Machine-learning estimates, not calculations

Within estimated r2SCAN+rVV10, PbCl2(100) (Pnma)/FeF2(001) (P42/mnm) is found to have a work of separation of 0.66 J/m².

Within estimated r2SCAN+rVV10, Cu3Au(111) bonded to OsO2(101) (rutile type) (remark: this method has passed no lab check, and failed one on pairs that react) is found to have a work of separation of 1.93 J/m².

P63/mmc Nd(0001) on P63/mmc BN(0001) was studied in estimated r2SCAN+rVV10 (remark: this method failed a lab check: work of separation), where its work of separation equals 0.39 J/m².

Within estimated r2SCAN+rVV10, W(110) (Im-3m)/Al(110) (Fm-3m) is found to have a work of separation of 4.17 J/m².